Surrogate-model predictions

| crystal | theory | remark | ideal work of separation [J/m2] |
|---|---|---|---|
| L12 NbRh$_{3}$(100)/tetragonal YSi$_{2}$(101) | surrogate r²SCAN+rVV10 | - | 4.7 |
| cubic Laves phase PrPt$_{2}$(100)/CsCl-type PrHg(100) | surrogate r²SCAN+rVV10 | - | 3.3 |
| trigonal PtS$_{2}$(0001)/hexagonal GaN(10$\bar{1}$0) | surrogate r²SCAN+rVV10 | - | 0.5 |
| AlB2-type ThNi$_{2}$(0001)/tetragonal MoO$_{2}$(001) | surrogate r²SCAN+rVV10 | - | 2.7 |
| P63/mmc Cd(10-10) on P63/mmc InSe(0001) | surrogate r²SCAN+rVV10 | this method failed a lab check: work of separation | 0.3 |
| orthorhombic In$_{4}$Te$_{3}$(010)/cubic HfPdSn(100) | surrogate r²SCAN+rVV10 | - | 1 |
| cubic TiW(110) [bcc (110)]/fcc Au(100) | surrogate r²SCAN+rVV10 | - | 4.1 |
| I-43m Pd16S7(110) on Pm-3m TbMg(110) | surrogate r²SCAN+rVV10 | - | 3.4 |